Surrogate-model predictions

{"formula": "monoclinic HfO2", "case": "N_O-Ni_Hf pair", "xc": "surrogate HSE06", "remark": "shallow levels aren't counted", "energy of the -1/-3 transition below the conduction band bottom [eV]": 3.04}
{"formula": "alpha-Al2O3", "sg": "R-3c", "case": "Ti on Al's site next to interstitial F", "xc": "ML-predicted HSE06", "remark": "shallow levels aren't counted", "-1/-2 level below the conduction band minimum [eV]": 1.46}